Estimated by a model fitted to DFT

We ran estimated HSE06 on substitutional Ba on the Hf sublattice paired with a Se_O substitution in monoclinic HfO2 (space group P21/c) and found that its binding energy (positive if they attract) (Ba_Hf(0) + Se_O(+2) → Ba_Hf–Se_O(+2)) is 3.12 eV.